triclinic Ca$_{2}$V$_{2}$O$_{7}$(101)/hexagonal CdSe(11$\bar{2}$0) interface by ML-r2SCAN+rVV10 with HSE06 band edges => conduction band offset ΔE$_{c}$ (positive if lower in CdSe) 0.77 eV